Crystal, Functional, Remark, W_sep [J/m^2]
Pd(111) on top of V-terminated V3Si(111), ML-r2SCAN+rVV10, this method failed a lab check, 4.75